Estimated by a model fitted to DFT

[surrogate r2SCAN+rVV10] HfIr₃(111) [Pm3̄m] on a Rb₂Se(111) [Fm3̄m] substrate (remark: this method failed a lab check: work of separation): interfacial work of separation = 1.01 J/m^2
[surrogate r2SCAN+rVV10] CuS₂(100) [Pa3̄] on a CaMoO₄(001) [I4₁/a] substrate (remark: this method failed a lab check: work of separation): interfacial work of separation = 0.29 J/m^2
[surrogate r2SCAN+rVV10] Re(0001) [P6₃/mmc] on an YSF(0001) [P6₃/mmc] substrate (remark: this method failed a lab check: work of separation): interfacial work of separation = 0.68 J/m^2
[surrogate r2SCAN+rVV10] V₃B₂(110) [P4/mbm] on a HoRh(110) [Pm3̄m] substrate: interfacial work of separation = 4.04 J/m^2
[surrogate r2SCAN+rVV10] Nb₂AlC(0001) [P6₃/mmc] on a Cs₂SnCl₆(111) [Fm3̄m] substrate (remark: this method failed a lab check: work of separation): interfacial work of separation = 1.94 J/m^2
[surrogate r2SCAN+rVV10] Bi₂O₂Se(103) [I4/mmm] on a Bi₂Te₂S(0001) [R3̄m] substrate: interfacial work of separation = 0.37 J/m^2
[surrogate r2SCAN+rVV10] Co₂MnAl(111) [Fm3̄m] on a Sm₂O₂Te(101) [I4/mmm] substrate (remark: this method failed a lab check: work of separation): interfacial work of separation = 2.12 J/m^2
[surrogate r2SCAN+rVV10] Ni₃Se₂(112̄0) [R32] on a PbTiO₃(210) [P4mm] substrate (remark: this method failed a lab check: work of separation): interfacial work of separation = 1.68 J/m^2
[surrogate r2SCAN+rVV10] Zn(0001) on top of graphite-type C(0001) (remark: this method failed its lab check): interfacial work of separation = 0.31 J/m^2
[surrogate r2SCAN+rVV10] W(110) [Im3̄m] on a ThS₂(100) [Pnma] substrate (remark: this method failed a lab check: work of separation): interfacial work of separation = 2.21 J/m^2
[surrogate r2SCAN+rVV10] LaCd(111) [Pm3̄m] on a Cr₃Si(111) [Pm3̄n] substrate: interfacial work of separation = 2.93 J/m^2
[surrogate r2SCAN+rVV10] LuMg(111) [Pm3̄m] on a CoSi(111) [P2₁3] substrate: interfacial work of separation = 3.45 J/m^2
[surrogate r2SCAN+rVV10] TaMoN(001) [P4/nmm] on a LiNbO₃(112̄0) [R3c] substrate (remark: this method failed a lab check: work of separation): interfacial work of separation = 1.89 J/m^2
[surrogate r2SCAN+rVV10] YCu₅(0001) [P6/mmm] on a SrMg(111) [Pm3̄m] substrate: interfacial work of separation = 2.09 J/m^2
[surrogate r2SCAN+rVV10] LaH₂(111) [Fm3̄m] on an AcH₂(111) [Fm3̄m] substrate: interfacial work of separation = 1.57 J/m^2
[surrogate r2SCAN+rVV10] P21/c SrNb2O6(010) on Fddd Sc2Se3(001): interfacial work of separation = 0.83 J/m^2
[surrogate r2SCAN+rVV10] Nb₂AlC(0001) [P6₃/mmc] on a CoSn(101̄0) [P6/mmm] substrate: interfacial work of separation = 4.45 J/m^2
[surrogate r2SCAN+rVV10] Ho(101̄0) [P6₃/mmc] on a HfH₂(112) [I4/mmm] substrate: interfacial work of separation = 2.67 J/m^2
[surrogate r2SCAN+rVV10] Au(111) [Fm3̄m] on a SrHg(110) [Pm3̄m] substrate: interfacial work of separation = 2.09 J/m^2
[surrogate r2SCAN+rVV10] NaYS₂(101̄4) [R3̄m] on a BiSe₂(100) [C2/m] substrate: interfacial work of separation = 0.58 J/m^2
[surrogate r2SCAN+rVV10] Ni₃S₂(101̄1) [R32] on a PdTe(101̄0) [P6₃/mmc] substrate: interfacial work of separation = 0.78 J/m^2
[surrogate r2SCAN+rVV10] KLaO₂(101̄4) [R3̄m] on a C(100) [Fd3̄m] substrate: interfacial work of separation = 2.08 J/m^2
[surrogate r2SCAN+rVV10] Fm-3m ScAs(100) on Fd-3m Ge(100) (remark: this method failed a lab check: work of separation): interfacial work of separation = 1.42 J/m^2
[surrogate r2SCAN+rVV10] AlB₂(101̄1) [P6/mmm] on a Sr₂PdO₃(001) [Immm] substrate (remark: this method failed a lab check: work of separation): interfacial work of separation = 1.82 J/m^2
[surrogate r2SCAN+rVV10] Pm-3m LaZn(100) on F-43m CdTe(110) (remark: this method failed a lab check: work of separation): interfacial work of separation = 1.63 J/m^2
[surrogate r2SCAN+rVV10] RuAl(100) [Pm3̄m] on a Rb₂CaH₄(001) [I4/mmm] substrate (remark: this method failed a lab check: work of separation): interfacial work of separation = 1.33 J/m^2
[surrogate r2SCAN+rVV10] AuSn(101̄0) [P6₃/mmc] on an YGe(001) [Cmcm] substrate: interfacial work of separation = 1.75 J/m^2
[surrogate r2SCAN+rVV10] Fm-3m ScSe(100) on Cmc21 Si2N2O(110) (remark: this method failed a lab check: work of separation): interfacial work of separation = 1.57 J/m^2
[surrogate r2SCAN+rVV10] ZrGe(001) [Pnma] on an Ag(110) [Fm3̄m] substrate: interfacial work of separation = 1.96 J/m^2
[surrogate r2SCAN+rVV10] ThO₂(111) [Fm3̄m] on a K₂S(111) [Fm3̄m] substrate: interfacial work of separation = 0.24 J/m^2
[surrogate r2SCAN+rVV10] Ti₂InN(0001) [P6₃/mmc] on a NbPd₃(112) [I4/mmm] substrate: interfacial work of separation = 4.7 J/m^2
[surrogate r2SCAN+rVV10] IrGe(011) [Pnma] on a BaNbO₃(100) [Pm3̄m] substrate: interfacial work of separation = 1.67 J/m^2